Machine-learning estimates, not calculations

crystal & space group & system & functional & remark & result \\
\hline
cubic diamond (C) & - & As_C-N_i pair & ML-predicted HSE06 & shallow levels aren't counted & transition level above valence band (+2/+1) 0.45 eV \\
wurtzite GaN & P63mc & extra Be atom between lattice sites with Ta on the Ga sublattice as its nearest neighbour & ML-predicted HSE06 & shallow levels aren't counted & ε(+1/0) above the valence band maximum 3.19 eV \\
w-AlN & - & complex of substitutional Fe on the Al site and one S atom in place of a host N atom at nearest-neighbour separation & ML-HSE06 & shallow levels aren't counted & ε(+1/0) referenced to the valence band edge 2.45 eV \\
monoclinic HfO2 & - & Be at a site normally held by Hf paired with one Ni atom in place of a host Hf atom at nearest-neighbour distance & surrogate HSE06 & shallow levels aren't counted & -1/-2 charge-state transition energy above the VBM 1.71 eV \\
α-Al2O3 & - & O_i defect and the Fe-on-Al substitution on neighbouring sites & ML-predicted HSE06 & shallow levels aren't counted & +2/+1 charge-state transition energy above the VBM 0.51 eV \\
zircon (ZrSiO4) & - & complex of P replacing a Zr atom and Ti at a Zr site & ML-HSE06 & shallow levels aren't counted & thermodynamic charge transition level (-2/-4) from the valence band 5.91 eV \\
hexagonal La2O3 & - & Zn-on-La substitution in the first coordination shell of interstitial Cu & ML-predicted HSE06 & shallow levels aren't counted & 0/-2 level relative to the VBM 4.53 eV \\
4H-SiC & - & F occupying one C site as a nearest neighbour of Li at a site normally held by Si & estimated HSE06 & shallow levels aren't counted & thermodynamic 0/-1 level above the valence band 1.9 eV \\
bixbyite In2O3 & - & F_O-S_O complex & ML-estimated HSE06 & shallow levels aren't counted & transition level above valence band (+3/+1) 1.23 eV \\
wurtzite ZnO & P63mc & nearest-neighbor pair of magnesium substituting for zinc and carbon in place of one zinc atom & ML-HSE06 & shallow levels aren't counted & transition level above valence band (+2/0) 2.24 eV \\
zinc-blende SiGe & - & one K atom in place of a host Si atom as a nearest neighbour of substitutional B on the Ge site, an ordered alloy & ML-estimated HSE06 & shallow levels aren't counted & +1/0 ionization level above the VBM 0.09 eV \\
Si2N2O & Cmc21 & one Fe atom in an interstitial position adjacent to the K_Si substitutional defect & ML-HSE06 & shallow levels aren't counted & ε(0/-1) − E_V 2.01 eV \\